According to ML-r2SCAN+rVV10, Pbam Bi2Al4O9(100) on F-43m CdSe(110) (remark: this method failed a lab check) has a work of separation of 0.42 J/m².